Machine-learning estimates, not calculations

formula, theory, remark, work of separation W_sep [J/m²]
P6222 TaGe2(10-10) on Pm-3m HoRh(100), ML-predicted r²SCAN+rVV10, -, 3.91
tetragonal ZrSiSe(001) grown on Cu3Au-type HfIr3(100), ML-predicted r²SCAN+rVV10, -, 2.01
orthorhombic CaAg(001) grown on ε-GaSe(0001), ML-predicted r²SCAN+rVV10, this method failed a lab check: work of separation, 0.67
cubic NiMnSb(100) grown on SiC(100) [F-43m], ML-predicted r²SCAN+rVV10, this method failed a lab check: work of separation, 4.68
cubic ZrB12(111) grown on rhombohedral KLaTe2(0001), ML-predicted r²SCAN+rVV10, this method failed a lab check: work of separation, 0.56
orthorhombic K2SO4(100) grown on rhombohedral AgScO2(0001), ML-predicted r²SCAN+rVV10, -, 0.97
hexagonal TaS2(0001) grown on cubic Pd3Sn(100), ML-predicted r²SCAN+rVV10, -, 1.89
orthorhombic NiSi(001) grown on body-centered cubic Nb(100), ML-predicted r²SCAN+rVV10, -, 4.44
orthorhombic YSi(111) grown on trigonal Pr2O3(0001), ML-predicted r²SCAN+rVV10, this method failed a lab check: work of separation, 1.28
hexagonal Ta2GaC(0001) grown on 4H SiC(0001)B, ML-predicted r²SCAN+rVV10, this method failed a lab check: work of separation, 5.57
body-centered cubic Ta(111) grown on orthorhombic CaAg(001), ML-predicted r²SCAN+rVV10, -, 2.19
rhombohedral LaAlO3(10-14) grown on tetragonal Ba4As2O(001), ML-predicted r²SCAN+rVV10, -, 0.93
cubic TmAu(100) grown on triclinic HfZrO4(101) [baddeleyite (-101)], ML-predicted r²SCAN+rVV10, this method failed a lab check: work of separation, 2.25
cubic MgPd(111) grown on trigonal Mg3Sb2(0001), ML-predicted r²SCAN+rVV10, this method failed a lab check: work of separation, 2.38
orthorhombic Li2PdO2(001) grown on monoclinic In6S7(001), ML-predicted r²SCAN+rVV10, -, 0.63
body-centered cubic W(110) grown on tetragonal Ag2BaGeS4(110), ML-predicted r²SCAN+rVV10, this method failed a lab check: work of separation, 1.92
tetragonal FeNi(001) grown on rhombohedral B(01-12), ML-predicted r²SCAN+rVV10, this method failed a lab check: work of separation, 4.22
body-centered cubic Nb(100) grown on tetragonal TlInSe2(110), ML-predicted r²SCAN+rVV10, this method failed a lab check: work of separation, 2.73
hexagonal LaSeF(0001) grown on trigonal Ge2Sb2Te5(0001), ML-predicted r²SCAN+rVV10, -, 0.3
W2C(111) (ζ-Fe2N structure)/Pt(001) interface, ML-predicted r²SCAN+rVV10, "this method has passed no lab check, and failed one on pairs that react", 4.53
cubic ZnTe(110) grown on t-HfO2(100), ML-predicted r²SCAN+rVV10, -, 0.63
VSi2(0001) (C40 structure)/Rh(001) interface, ML-predicted r²SCAN+rVV10, "this method has passed no lab check, and failed one on pairs that react", 5.46
P-6m2 WC(10-10) on P63/m Si3N4(10-10), ML-predicted r²SCAN+rVV10, this method failed a lab check: work of separation, 2.59
hexagonal Ti2AlC(0001) grown on tetragonal ZnCN2(110), ML-predicted r²SCAN+rVV10, this method failed a lab check: work of separation, 2.44